Na2AlRhO4(1 0 0) surface in C2/m, #12, from the bulk band edges | ML-r²SCAN | ionization potential (IP): 3.14 eV
Sb2Te3 (antimony tritelluride) in R-3c, #167, (11-26) surface, from the bulk band edges | ML-HSE06 | ionization potential (IP): 4.57 eV
Ca2Mg6SnP6(20-25) surface in R-3, #148, from the bulk band edges | ML-r²SCAN | ionization potential (IP): 4.05 eV
Ca10InNb5O24 in P1, (100) surface, from the bulk band edges | ML-HSE06 | ionization potential (IP): 7.03 eV
Sr5Sb3F(1 0 1) surface in I4/mcm, #140, from the bulk band edges | ML-HSE06 | ionization potential (IP): 2.86 eV
orthorhombic antiperovskite Ca3GeO(1 0 0) surface in Pnma, #62, from the bulk band edges | ML-r²SCAN+rVV10 | ionization potential (IP): 1.74 eV
GdTeF(1 0 -1) surface in P2_1/m, #11, from the bulk band edges | ML-r²SCAN | ionization potential (IP): 5.16 eV
BiAsSe3(0 1 0) surface in P2_1/m, #11, from the bulk band edges | ML-r²SCAN+rVV10 | ionization potential (IP): 5.45 eV
CuGa2VN4(1 0 0) surface in P222_1, #17, from the bulk band edges | ML-r²SCAN | ionization potential (IP): 4.88 eV
Al2GeSe(1 1 0) surface in Pna2_1, #33, from the bulk band edges | ML-HSE06 | ionization potential (IP): 5.40 eV
CoSCl4(2 1 0) surface in Pnma, #62, from the bulk band edges | ML-HSE06 | ionization potential (IP): 7.99 eV
BaYAgTeSe2 in Cmcm, (111) surface, from the bulk band edges | ML-HSE06 | ionization potential (IP): 4.82 eV